These calculated values have been blurred a little, so none is exact.

Checked the approximate HSE06 (VASP, unrelaxed, k points: 2) electron Schottky barrier shift ΔφBn for substitutional P on Si site 1 (2 Ge and 2 Si neighbors) in layer 1 of the a-Ti0.33(Si,Ge)0.67/Si0.5Ge0.5 interface (sample 2) and got -0.3 eV.
Entry for Se_Si at the a-Ti0.50Si0.50/Si contact (plane 2, site 1, 4 Si neighbours, sample 14): approximate HSE06 + spin-orbit coupling electron Schottky barrier shift ΔφBn = about -0.17 eV.
The value we adopt for the approximate r²SCAN (VASP, relaxed) electron Schottky barrier shift ΔφBn of S for Ge in the film (site 7, with 4 Ti and 1 Ge as neighbours) at a contact of amorphous Ti0.50Ge0.50 on Ge, sample 2 is 0.05 eV.
We consider substitutional In on Si site 1 (3 Ge and 1 Si neighbors) in layer 3 of the a-Ti0.33(Si,Ge)0.67/Si0.5Ge0.5 interface (sample 4), for which the approximate r²SCAN (Ansatz, on VASP's structure, spin orbit: False) electron Schottky barrier shift ΔφBn is 0.3 eV.
Approximate r²SCAN (VASP, relaxed, spin orbit: False) predicts the electron Schottky barrier shift ΔφBn for Sb_Si at the a-Ti0.62(Si,Ge)0.38/Si0.5Ge0.5 interface (sample 1, layer 1, site 4, nearest neighbors: 2 Ti, 3 Ge) to be -0.08 eV.
The approximate HSE06 + spin-orbit coupling data give the electron Schottky barrier shift ΔφBn for Sn_Si at the a-Ti0.33Si0.67/Si contact (plane 3, site 2, 4 Si neighbours, sample 4) as about -0.11 eV.
The approximate HSE06 + spin-orbit coupling functional places the electron Schottky barrier shift ΔφBn for As for Ge in the film (site 2, with 4 Ti, 1 Ge and 1 Si as neighbours) at a contact of amorphous Ti0.62(Si,Ge)0.38 on Si0.5Ge0.5, sample 2 at -0.15 eV.
With approximate r²SCAN (VASP, relaxed), the electron Schottky barrier shift ΔφBn for substitutional As on Si site 1 (2 Ge and 2 Si neighbors) in layer 3 of the a-Ni0.50(Si,Ge)0.50/Si0.5Ge0.5 interface (sample 1) is about -0.51 eV.
Using approximate HSE06 + spin-orbit coupling, we find that the electron Schottky barrier shift ΔφBn for Se_Si at the a-Mo0.33Si0.67/Si contact (sample 1, plane 1, site 1, neighbours: 1 Mo, 4 Si) is 0.3 eV.
For the electron Schottky barrier shift ΔφBn of Ga_Si at the a-Ti0.33Si0.67/Si contact (plane 3, site 1, 4 Si neighbours, sample 1), approximate r²SCAN (VASP, relaxed) yields 0.34 eV.
Next is B_Si at the a-Ti0.50Si0.50/Si contact (plane 2, site 1, 4 Si neighbours, sample 23), where approximate r²SCAN (Ansatz, on VASP's structure, k points: 4) puts the electron Schottky barrier shift ΔφBn at about 0.2 eV.
Method: approximate r²SCAN (Ansatz, on VASP's structure, k points: 4); property: electron Schottky barrier shift ΔφBn; structure: Ga_Si at the a-Ti0.33Si0.67/Si contact (sample 4, plane 1, site 3, neighbours: 1 Ti, 3 Si); value: about 0.14 eV.
For P for Si in plane 3 (site 1, with 3 Ge and 1 Si as neighbours) at a contact of amorphous Ti0.33(Si,Ge)0.67 on Si0.5Ge0.5, sample 4, approximate r²SCAN (VASP, relaxed) gives the electron Schottky barrier shift ΔφBn as -0.56 eV.
The approximate HSE06 + spin-orbit coupling number for the electron Schottky barrier shift ΔφBn of Al substituting for Ge in plane 5 (site 3, 1 Ge and 3 Si neighbors) at the a-Ti0.50(Si,Ge)0.50/Si0.5Ge0.5 interface, sample 13 is 0.79 eV.
Approximate r²SCAN (Ansatz, on VASP's structure, k points: 4, spin orbit: False) | Sn_Si at the a-Ti0.50Si0.50/Si contact (plane 4, site 1, 4 Si neighbours, sample 14) | electron Schottky barrier shift ΔφBn | -0.06 eV
The predicted electron Schottky barrier shift ΔφBn for As_Si at the a-Pt0.50Si0.50/Si contact (sample 2, plane 1, site 1, neighbours: 2 Pt, 2 Si), using approximate r²SCAN (Ansatz, on VASP's structure, spin orbit: False), is about -0.04 eV.
Here the electron Schottky barrier shift ΔφBn for substitutional B on Si site 1 (2 Ge and 2 Si neighbors) in layer 4 of the a-Ti0.50(Si,Ge)0.50/Si0.5Ge0.5 interface (sample 14) is given by approximate HSE06 + spin-orbit coupling as about 0.77 eV.
Modelling S for Si in plane 1 (site 7, with 4 Ti and 3 Si as neighbours) at a contact of amorphous Ti0.50Si0.50 on Si, wide sample 2 with approximate r²SCAN (VASP, unrelaxed), one finds that the electron Schottky barrier shift ΔφBn is about -0.15 eV.
